A fitted model's guesses for possibly hypothetical materials:

When Fe on SiGe(001) is calculated with ML-r²SCAN with HSE06 band edges (remark: this method failed a lab check), the n-type Schottky barrier is 0.68 eV. We ran ML-r²SCAN+rVV10 with HSE06 band edges on RhTe(101̄0) [P6₃/mmc]/ZnSe(110) [F4̄3m] (remark: this method failed a lab check) and found that its n-type Schottky barrier is 1.19 eV. When AuBr(001) [P4₂/ncm] on top of LaN(100) [Fm3̄m] is calculated with ML-r²SCAN+rVV10 with HSE06 band edges, the valence band offset ΔEv (positive if lower in the substrate) is -1.27 eV. We ran ML-r²SCAN+rVV10 on glassy Nb₀.₈₅Ti₀.₁₅O₂.₄₂₅ (remark: a learned potential made the glass) and found that its formation energy is -2.90 eV/atom. We ran ML-r²SCAN+rVV10 with HSE06 band edges on O-site F (FO) in Sn₂(SO₄)₃ (space group P1̄) (in the growth that favours it most) (remark: further charges may be stable) and found that its defect formation energy E^f for a mid-gap Fermi level is 0.89 eV. When SeCu₂SnGeS₄ (space group P1) is calculated with ML-DFT-HSE06, the predicted bandgap energy is 1.32 eV. We ran an ML model of the study of adsorption in HSE06 (starting from r²SCAN's structures) on the (001) surface of Ir6Pd2B8Cl3 (space group P-1) and found that its ΔE_S* (HSE06) is -0.05 eV. When LiScS₂ (space group Pmmn) is calculated with ML-DFT-r2SCAN, the r2SCAN electronic dielectric constant is 6.34. We ran ML-r²SCAN+rVV10 with HSE06 band edges on TeO₂(110) [P4₁2₁2] on top of CuGaS₂(101) [I4̄2d] and found that its valence band offset ΔEv (positive if lower in the substrate) is -1.49 eV. When O-site C (CO) in TmOF (space group R3̄m) is calculated with ML-DFT-HSE06 (remark: further charges may be stable; 4f levels left out), the acceptor ionization energy (0/-) is 3.61 eV. When TiW₃Si₂ (space group F222) is calculated with ML-DFT-r2SCAN, the plasma energy is 2.64 eV. We ran ML-DFT-r2SCAN on Rb4Nb9O16 (space group Fmm2) and found that its predicted bandgap energy is 0.00 eV.